| formula | symmetry | case | theory | remark | result |
|---|---|---|---|---|---|
| Ba3Cd3Cu3Bi3Te10Se2 | P-1 | (001) surface | ML-r2SCAN+rVV10 | - | ionization energy 4.89 eV |
| Li$_{8}$N$_{2}$Te | I4$_{1}$md | Si replacing N (Si$_\text{N}$) | ML-HSE06 hybrid DFT | further charges may be stable | transition level above valence band (0/-1) 2.09 eV |
| Nd$_{3}$Hg$_{3}$B$_{4}$ | P$\bar{3}$m1 | (10$\bar{1}$0) slab | ML-r2SCAN meta-GGA | - | surface energy 1.08 J/m² |
| CuAlHf2N4 | P3m1 | - | ML-r2SCAN meta-GGA | - | shear modulus 81 GPa |
| CaTi2Sb2O | P4/mmm | - | ML-r2SCAN meta-GGA | - | formation energy -1.50 eV per atom |
| TbNi9In2 | P4/mbm | (110) facet | ML-r2SCAN+rVV10 | - | surface energy 2.07 J/m² |
| fcc Li | - | isolated Ta solute atom | ML-r2SCAN meta-GGA | - | heat of solution from its element 1.82 eV |
| CaNiO(SbO$_{4}$) | P1 | - | ML-HSE06 hybrid DFT | - | estimated band gap 1.76 eV |